crystal & space group & functional & Im ε_inter at ħω = 0.75 eV \\
\hline
YbRh2Sn & R-3m, #166 & ML-r²SCAN & 45 \\
YSc3Al11Ga21 & R-3m, #166 & ML-r²SCAN & 120 \\
ScHgAl & P63/mmc, #194 & ML-r²SCAN & 25 \\
Sc3Cu2Ga & P-3m1, #164 & ML-r²SCAN & 21 \\
Y4Mg6Nb6Ru4Au5 & Immm, #71 & ML-r²SCAN & 51 \\
Y3MgWRh4 & I4mm, #107 & ML-r²SCAN & 49 \\
Ba2Pd3Sb4 & I4/mmm, #139 & ML-r²SCAN & 35 \\
SrCuTa9 & P63/mmc & ML-r²SCAN & 60 \\
Ca5Ga & Cmmm & ML-r²SCAN & 42 \\
Dy2IrAu & Fm-3m, #225 & ML-r²SCAN & 32 \\
ScZn3FeAg5Rh2 & Imm2, #44 & ML-r²SCAN & 54 \\
BaSrSi6Ni4 & P21/m & ML-r2SCAN+rVV10 & 32 \\